Estimated by a model fitted to DFT

compound & theory & remark & work of separation W$_{sep}$ [J m⁻²] \\
\hline
W$_{2}$B(001) deposited on SrSe(100) & ML-estimated r²SCAN+rVV10 & this method failed a lab check: work of separation & 1.23 \\
ZrAl$_{3}$(001) deposited on ZnIn$_{2}$Se$_{4}$(100) & ML-estimated r²SCAN+rVV10 & this method failed a lab check: work of separation & 1.09 \\